Estimates, from a fitted model

For each compound: ML-estimated effective electron mass [m₀]; ML-estimated volume per atom V₀ [Å³]
TmScZn2O5: 0.50 12.30
LaSeBr: 1.20 29.6
HoLiSTe: 0.52 24.7
AgSn2Br5: 0.80 29.6
AlInSb2: 0.070 31.2
CdBi2Se4: 0.163 27.9
Ba2Sm2ZnO7: 0.84 15.47
Na2CuCl4: 5.5 22.6
LiZn0.82Cd0.18As: 0.109 17.98
BaLa4CdTe8: 0.53 33.7
Cd1.15In1.34Bi0.36Sn0.15O4: 0.337 13.33